Surrogate-model predictions for real and hypothetical materials.

We ran ML-r²SCAN+rVV10 on the hexagonal Mg(10-10)/tetragonal La$_{2}$O$_{2}$Te(101) interface (remark: this method failed a lab check) and found that its work of separation W$_{sep}$ is 0.76 J m⁻².
When ZnSe0.5625Te0.4375/GaP on Ge(110) is calculated with ML-HSE06 + spin-orbit coupling (remark: this method failed a lab check), the barrier height for electrons going from the first layer to the second layer is -0.22 eV.